Surrogate-model predictions

Crystal & Theory & Remark & Result \\
\hline
ZrRh$_{3}$(100) [Pm$\bar{3}$m] on top of vanadium phosphide (10$\bar{1}$0) [P6$_{3}$/mmc] & surrogate r²SCAN+rVV10 & - & work of interfacial separation 4.33 J m⁻² \\
platinum(110) [Fm$\bar{3}$m] on top of SrZnF$_{4}$(112) [I4$_{1}$/a] & surrogate r²SCAN+rVV10 & this method failed a lab check: work of separation & work of interfacial separation 0.81 J m⁻² \\
carbon(0001) [P6$_{3}$/mmc] on top of VIr$_{3}$(111) [Pm$\bar{3}$m] & surrogate r²SCAN+rVV10 & - & work of interfacial separation 0.54 J m⁻² \\
gallium(100) [Cmce] on top of indium monosulfide (010) [Pnnm] & surrogate r²SCAN+rVV10 & this method failed a lab check: work of separation & work of interfacial separation 0.92 J m⁻² \\
rhenium(0001)/rock salt-type zirconium carbide (110) & surrogate r²SCAN+rVV10 & this method has passed no lab check, and failed one on pairs that react & work of separation (WoS) 4.92 J m⁻² \\
titanium carbide (100) [Fm$\bar{3}$m] on top of thallium iodide (111) [Cmcm] & surrogate r²SCAN+rVV10 & this method failed a lab check: work of separation & work of interfacial separation 0.47 J m⁻² \\
I4mm BaSrTi2O6(110) [perovskite (100)] on P4/nmm SrTiN2(001) & surrogate r²SCAN+rVV10 & - & work of interfacial separation 3.19 J m⁻² \\
Ti$_{6}$O(0001) [P$\bar{3}$1c] on top of zirconia(001) [P4$_{2}$/nmc] & surrogate r²SCAN+rVV10 & this method failed a lab check: work of separation & work of interfacial separation 3.32 J m⁻² \\